A fitted model's guesses for known or invented materials:

Calculations on amorphous Si60Ir22Zr18 oxide with ML-r2SCAN+rVV10 (remark: a learned potential made the glass) yield a formation energy E_f of -2.82 eV atom⁻¹. Calculations on amorphous GeBSiOx (Ge:B:Si = 43:35:22) with ML-r2SCAN+rVV10 (remark: a learned potential made the glass) yield a formation energy E_f of -2.25 eV atom⁻¹. With ML-r2SCAN+rVV10, we obtain for amorphous Ta64Ag19Hf17 oxide (remark: a learned potential made the glass) a formation energy E_f of -2.94 eV atom⁻¹. Calculations on amorphous As–Se–S (27 at.% As, 51 at.% Se and 22 at.% S) with ML-r2SCAN+rVV10 (remark: a learned potential made the glass) yield a formation energy E_f of 0.01 eV atom⁻¹. With ML-r2SCAN+rVV10, we obtain for amorphous Si37Sn34Ge29 oxide (remark: a learned potential made the glass) a formation energy E_f of -2.12 eV atom⁻¹. Calculations on amorphous Bi55Ta32Ni13 oxide with ML-r2SCAN+rVV10 (remark: a learned potential made the glass) yield a formation energy E_f of -2.07 eV atom⁻¹. Calculations on amorphous WBOx (W:B = 68:32) with ML-r2SCAN+rVV10 (remark: a learned potential made the glass) yield a formation energy E_f of -2.26 eV atom⁻¹. Calculations on amorphous Te–Se (12 at.% Te and 88 at.% Se) with ML-r2SCAN+rVV10 (remark: a learned potential made the glass) yield a formation energy E_f of 0.10 eV atom⁻¹. Calculations on amorphous TiPBiOx (Ti:P:Bi = 67:21:12) with ML-r2SCAN+rVV10 (remark: a learned potential made the glass) yield a formation energy E_f of -2.92 eV atom⁻¹. With ML-r2SCAN+rVV10, we obtain for amorphous tin gallium oxide (Ga/(Sn+Ga) = 0.13) (remark: a learned potential made the glass) a formation energy E_f of -1.76 eV atom⁻¹. With ML-r2SCAN+rVV10, we obtain for amorphous Si67Mo33 oxide (remark: a learned potential made the glass) a formation energy E_f of -2.70 eV atom⁻¹. Calculations on amorphous NbSrLaOx (Nb:Sr:La = 68:20:12) with ML-r2SCAN+rVV10 (remark: a learned potential made the glass) yield a formation energy E_f of -3.09 eV atom⁻¹. Calculations on amorphous Si64N36 with ML-r2SCAN (remark: a learned potential made the glass) yield a formation energy E_f of -0.46 eV atom⁻¹. Calculations on amorphous Fe–Co–Ta–P (59 at.% Fe, 25 at.% Co, 4 at.% Ta and 12 at.% P) with ML-r2SCAN (remark: a learned potential made the glass) yield a formation energy E_f of -0.05 eV atom⁻¹. With ML-r2SCAN+rVV10, we obtain for amorphous Co–Te (11 at.% Co and 89 at.% Te) (remark: a learned potential made the glass) a formation energy E_f of 0.07 eV atom⁻¹. With ML-r2SCAN, we obtain for amorphous Fe–Sc–B (68 at.% Fe, 21 at.% Sc and 11 at.% B) (remark: a learned potential made the glass) a formation energy E_f of 0.02 eV atom⁻¹. With ML-r2SCAN, we obtain for amorphous Co–B–P (66 at.% Co, 12 at.% B and 22 at.% P) (remark: a learned potential made the glass) a formation energy E_f of -0.16 eV atom⁻¹. With ML-r2SCAN+rVV10, we obtain for amorphous HfAlTaOx (Hf:Al:Ta = 47:40:13) (remark: a learned potential made the glass) a formation energy E_f of -3.45 eV atom⁻¹. With ML-r2SCAN, we obtain for amorphous Ni–Nb–W–B (61 at.% Ni, 15 at.% Nb, 12 at.% W and 12 at.% B) (remark: a learned potential made the glass) a formation energy E_f of -0.06 eV atom⁻¹. Calculations on amorphous Si–As–Te–Se (31 at.% Si, 21 at.% As, 32 at.% Te and 16 at.% Se) with ML-r2SCAN+rVV10 (remark: a learned potential made the glass) yield a formation energy E_f of -0.04 eV atom⁻¹. Calculations on amorphous W–Co–Al–Ge (56 at.% W, 13 at.% Co, 6 at.% Al and 25 at.% Ge) with ML-r2SCAN (remark: a learned potential made the glass) yield a formation energy E_f of 0.27 eV atom⁻¹. With ML-r2SCAN, we obtain for amorphous La–Si–B (13 at.% La, 45 at.% Si and 42 at.% B) (remark: a learned potential made the glass) a formation energy E_f of -0.07 eV atom⁻¹. With ML-r2SCAN+rVV10, we obtain for amorphous NbHfTiOx (Nb:Hf:Ti = 53:38:9) (remark: a learned potential made the glass) a formation energy E_f of -3.20 eV atom⁻¹. With ML-r2SCAN+rVV10, we obtain for amorphous BiPbBaOx (Bi:Pb:Ba = 49:35:16) (remark: a learned potential made the glass) a formation energy E_f of -1.48 eV atom⁻¹.